Machine-learning estimates, not calculations

[surrogate r2SCAN+rVV10] B6O(0001) covered by CoGa(111) (remark: this method failed a lab check: work of separation): work of separation per unit area = 3.5 J/m^2
[surrogate r2SCAN+rVV10] PbF2(110) covered by Al(110) (remark: this method failed a lab check: work of separation): work of separation per unit area = 1 J/m^2
[surrogate r2SCAN+rVV10] YIr2(111) covered by ZrW2(111): work of separation per unit area = 6.2 J/m^2
[surrogate r2SCAN+rVV10] C2/m ZnV2O6(001) on P42/mnm TiO2(100): work of separation per unit area = 0.7 J/m^2
[surrogate r2SCAN+rVV10] RbLaS2(0001) covered by Ta5N6(0001) (remark: this method failed a lab check: work of separation): work of separation per unit area = 0.2 J/m^2
[surrogate r2SCAN+rVV10] C2/m TaAs2(20-1) on P4/mmm K2PtCl4(001) (remark: this method failed a lab check: work of separation): work of separation per unit area = 0.2 J/m^2
[surrogate r2SCAN+rVV10] Hf3Si2(110) covered by Pd(111): work of separation per unit area = 5.5 J/m^2
[surrogate r2SCAN+rVV10] YPo(100) covered by MoP(10-10): work of separation per unit area = 2.7 J/m^2
[surrogate r2SCAN+rVV10] BAs(110) covered by CoGe(110) (remark: this method failed a lab check: work of separation): work of separation per unit area = 2 J/m^2
[surrogate r2SCAN+rVV10] Fm-3m Ni(111) on Pm-3m PrCd(100): work of separation per unit area = 3.5 J/m^2
[surrogate r2SCAN+rVV10] Ti-terminated orthorhombic perovskite-structured CaTiO3(010) with a Pt(111) overlayer (remark: this method failed a lab check: a work of adhesion's change between two substrates): interface separation energy = 1.4 J/m^2
[surrogate r2SCAN+rVV10] Li2Te(110) covered by Cu2ZnGeS4(110): work of separation per unit area = 0.5 J/m^2